Surrogate-model predictions

V(110) on ZrN(001) (rock salt structure) was studied in estimated r2SCAN+rVV10 (remark: this method has passed no lab check, and failed one on pairs that react), where its interfacial work of separation equals 3.3 J/m².